At the ML-HSE06 level, CdCu3Ti4O12 [Im-3] shows an estimated electronic band gap of 3.17 eV.

According to ML-HSE06, SiNiNP [P3m1] has an estimated electronic band gap of 0.00 eV.

At the ML-HSE06 level, Li6Ba8Mg2NF23 [#44] shows an estimated electronic band gap of 3.46 eV.

At the ML-HSE06 level, Ba2Au4Sn3Cu [#115] shows an estimated electronic band gap of 0.00 eV.

At the ML-HSE06 level, C6H10Cl4P2Pt [#14] shows an estimated electronic band gap of 3.71 eV.

According to ML-DD-r²SCANH with spin-orbit coupling, RbLiHgTe2 [#119] has an estimated electronic band gap of 1.48 eV.

At the ML-HSE06 level, Al5Ag17Te6Se10 [#79] shows an estimated electronic band gap of 1.18 eV.

According to ML-HSE06, Sr4Mn2P2Br3N [#44] has an estimated electronic band gap of 1.74 eV.

At the ML-HSE06 level, Si12H8Br2FeN4 [#14] shows an estimated electronic band gap of 2.79 eV.

At the ML-HSE06 level, Sc4Ir3Zn [#139] shows an estimated electronic band gap of 0.00 eV.

At the ML-HSE06 level, In(NH3)F3 [#39] shows an estimated electronic band gap of 6.31 eV.

At the ML-HSE06 level, GaAlSb2 [#160] shows an estimated electronic band gap of 1.03 eV.

At the ML-HSE06 level, Ag3CeSn2Se6 [#12] shows an estimated electronic band gap of 0.00 eV.

According to ML-HSE06, CsRb7Pu4Se12 [#12] has an estimated electronic band gap of 1.07 eV.

According to ML-HSE06, CaInAl2AsSe4 [#5] has an estimated electronic band gap of 2.56 eV.

According to ML-G0W0 with spin-orbit coupling, Na2LiB3Se6 [#122] has an estimated electronic band gap of 3.84 eV.

At the ML-HSE06 level, Sc8In16Ir3O24 [#186] shows an estimated electronic band gap of 0.07 eV.

At the ML-HSE06 level, KNaH2SeS [P3m1] shows an estimated electronic band gap of 3.83 eV.

According to ML-HSE06, Cs4AgAuAs2 [C2/m] has an estimated electronic band gap of 1.54 eV.

According to ML-HSE06, Y2Zr5Sc2Ni4Ag4Pd5 [#6] has an estimated electronic band gap of 0.00 eV.

At the ML-HSE06 level, Na13Ag2P5 [#63] shows an estimated electronic band gap of 1.24 eV.

According to ML-HSE06, NaAuW4O14 [#14] has an estimated electronic band gap of 2.74 eV.

At the ML-HSE06 level, MnSn2GeSe2S2 [#194] shows an estimated electronic band gap of 0.47 eV.

At the ML-HSE06 level, CaTm2O4 [#146] (remark: 4f levels left out) shows an estimated electronic band gap of 5.51 eV.

At the ML-GW (G₀W₀@r²SCAN) level, NaLiSb2O6 [#1] shows an estimated electronic band gap of 4.63 eV.

At the ML-HSE06 level, Cu2Nb2O7 [#15] shows an estimated electronic band gap of 3.74 eV.

According to ML-G0W0 with spin-orbit coupling, Mg3MnTe4 [#215] has an estimated electronic band gap of 3.52 eV.

According to ML-HSE06, Ca4Mn7Bi2O18 [R3] has an estimated electronic band gap of 1.12 eV.

At the ML-DD-RSH-CAM with spin-orbit coupling level, BaSrSn2PbO6 [#24] shows an estimated electronic band gap of 2.43 eV.

According to ML-HSE06, Li2InIO6 [#146] has an estimated electronic band gap of 3.60 eV.

According to ML-HSE06, Rb3NaSc4Rh2Au2S6 [#69] has an estimated electronic band gap of 0.07 eV.

According to ML-HSE06, PbPuF6 [#225] has an estimated electronic band gap of 3.31 eV.